Machine-learning estimates, not calculations

surrogate r2SCAN meta-GGA run on garnet Y3Al5O12, arsenic hopping between interstitial positions, q = -1 finished: migration barrier = 0.71 eV
ML-estimated HSE06 hybrid DFT run on low quartz (SiO2), beryllium substitutional on silicon paired with a silver substitutional on silicon finished: binding energy (energy released on pairing) for Ag_{Si}^{1-} + Be_{Si}^{2-} -> (Ag_{Si}-Be_{Si})^{3-} = -0.15 eV
ML-HSE06 hybrid DFT run on HfZrO4 (Pc), Na on Zr's site next to a vacancy of O, an ordered alloy finished: binding energy (energy released on pairing) for Na_{Zr}^{1-} + V_{O}^{2+} -> (Na_{Zr}-V_{O})^{1+} = 1.43 eV
ML-predicted HSE06 hybrid DFT run on cubic Y2O3 (Ia-3, #206), oxygen-site vacancy paired with a zinc substitutional on yttrium (remark: shallow levels aren't counted) finished: charge-state transition level (2−/3−) referenced to the VBM = 5.41 eV
surrogate HSE06 hybrid DFT run on InGaZnO4 (P2/m), Y on Zn's site next to interstitial vanadium (V, which isn't a vacancy), an ordered alloy finished: binding energy (energy released on pairing) for Y_{Zn}^{1+} + vanadium_{i}^{1+} -> (Y_{Zn}-vanadium_{i})^{2+} = -0.18 eV
estimated HSE06 hybrid DFT run on rutile SnO2 (P42/mnm, #136), nitrogen interstitial paired with a bromine substitutional on oxygen finished: binding energy (energy released on pairing) for Br_{O}^{1+} + N_{i}^{1+} -> (Br_{O}-N_{i})^{2+} = -0.55 eV
ML-estimated r2SCAN meta-GGA run on corundum Al2O3, silicon hopping between interstitial positions, q = +2 finished: migration barrier = 2.45 eV
surrogate HSE06 hybrid DFT run on wurtzite AlN (P63mc), La on Al's site next to interstitial H (remark: shallow levels aren't counted) finished: charge-state transition level (1+/1−) referenced to the VBM = 3.5 eV
surrogate HSE06 hybrid DFT run on Si, silver–vacancy pair (remark: shallow levels aren't counted) finished: charge-state transition level (1−/2−) referenced to the VBM = 1.1 eV
ML-estimated HSE06 hybrid DFT run on zinc-blende GaAs (F-43m), S on As's site next to W on Ga's site finished: binding energy (energy released on pairing) for neutral pair from neutral constituents = 0.89 eV
surrogate r2SCAN meta-GGA run on cuprite Cu2O, chromium hopping between interstitial positions, q = +1 finished: migration barrier = 0.5 eV
estimated HSE06 hybrid DFT run on m-HfO2, sodium interstitial paired with a titanium substitutional on hafnium finished: binding energy (energy released on pairing) for neutral pair from neutral constituents = 2.52 eV